Machine-learning estimates, not calculations

At the ML-HSE06 level, a nearest-neighbor Va_Hf–P_O pair in monoclinic hafnium oxide [P2_1/c] shows a pair binding energy for neutral pair from neutral constituents (positive = bound) of 7.14 eV.

At the ML-HSE06 level, a nearest-neighbor Va_B–Ti_B pair in c-boron nitride shows a pair binding energy for Ti_B[1+] + Va_B[2-] -> (Ti_B–Va_B)[1-] (positive = bound) of 3.06 eV.

According to surrogate HSE06, C on Si's site next to interstitial Fe in 4H-SiC [P63mc] has a pair binding energy for C_Si[0] + Fe_i[2+] -> (C_Si–Fe_i)[2+] (positive = bound) of 1.75 eV.

At the ML-HSE06 level, vanadium in an interstitial position paired with F in an interstitial position in germanium shows a pair binding energy for n-type limit, EF = Ec (positive = bound) of 0.68 eV.

According to estimated HSE06, Fe on Zr's site next to Ga on Zr's site in monoclinic ZrO2 [P21/c] has a pair binding energy for Fe_Zr[1+] + Ga_Zr[1+] -> (Fe_Zr–Ga_Zr)[2+] (positive = bound) of 0.32 eV.

According to estimated HSE06, a nearest-neighbor Va_O–Ca_Si pair in α-quartz silica has a pair binding energy for Ca_Si[1-] + Va_O[0] -> (Ca_Si–Va_O)[1-] (positive = bound) of 3.17 eV.

According to ML-predicted HSE06, a nearest-neighbor Cu_i–In_Zn pair in zinc oxide has a pair binding energy for In_Zn[1+] + Cu_i[2+] -> (In_Zn–Cu_i)[3+] (positive = bound) of -1.1 eV.

At the estimated HSE06 level, a nearest-neighbor Na_i–Cu_i pair in gallium nitride shows a pair binding energy for EF = Ev + Eg/2 (positive = bound) of -0.16 eV.

According to estimated HSE06, a nearest-neighbor Sr_Y–Si_Y pair in cubic yttrium oxide [Ia-3] has a pair binding energy for neutral pair from neutral constituents (positive = bound) of 4.99 eV.

According to estimated HSE06, La on Zn's site next to Sc on Zn's site in ZnTe [F-43m] has a pair binding energy for EF = Ev + Eg/2 (positive = bound) of -0.15 eV.

According to ML-estimated HSE06, a nearest-neighbor Y_Ga–In_Ga pair in β-gallium oxide [C2/m] has a pair binding energy for neutral pair from neutral constituents (positive = bound) of -0.02 eV.

According to ML-predicted HSE06, a nearest-neighbor Mg_Hf–La_Hf pair in zircon-type hafnium silicate has a pair binding energy for neutral pair from neutral constituents (positive = bound) of 0.84 eV.